Estimated by a model fitted to DFT

Cu3Sn(001) (Pmmn)/SrZnF4(101) (I41/a)
functional: estimated r²SCAN+rVV10
remark: this method failed a lab check: work of separation
work of separation: 0.71 J m-2

Ag2BaSnS4(010) (I222)/K2PdCl4(100) (P4/mmm)
functional: estimated r²SCAN+rVV10
work of separation: 0.22 J m-2

Fm-3m Au(100) on C2/m Zn2V2O7(021)
functional: estimated r²SCAN+rVV10
remark: this method failed a lab check: work of separation
work of separation: 0.49 J m-2

Ga2O3(100) (C2/m)/KBr(100) (Fm-3m)
functional: estimated r²SCAN+rVV10
work of separation: 0.31 J m-2

Ti2GaN(10-10) (P63/mmc)/V2AlC(10-10) (P63/mmc)
functional: estimated r²SCAN+rVV10
work of separation: 4.54 J m-2

I-42m NiSi3P4(100) on R-3c LaAlO3(01-12)
functional: estimated r²SCAN+rVV10
work of separation: 1.38 J m-2

PtTe(0001) (R-3m)/ZnS(0001)A (P63mc)
functional: estimated r²SCAN+rVV10
remark: this method failed a lab check: work of separation
work of separation: 0.26 J m-2

Cmcm YGe3(001) on R-3m MoB2(10-11)
functional: estimated r²SCAN+rVV10
work of separation: 3.29 J m-2